Surrogate-model predictions

Crystal & Method & Remark & Work per unit area to separate the interface into two free surfaces [J/m^2] \\
\hline
tetragonal Mn3Ga(001)/double perovskite tricalcium tungstate (010) interface & surrogate r2SCAN+rVV10 & this method failed a lab check: work of separation & 1.65 \\
orthorhombic hafnium monosilicide (001)/hexagonal Pm(0001) interface & surrogate r2SCAN+rVV10 & - & 2.51 \\
orthorhombic scandium monogermanide (111)/rock-salt terbium monotelluride (100) interface & surrogate r2SCAN+rVV10 & - & 1.05 \\
B2 VTc(110)/chalcopyrite copper aluminum ditelluride (110) interface & surrogate r2SCAN+rVV10 & this method failed a lab check: work of separation & 2.25 \\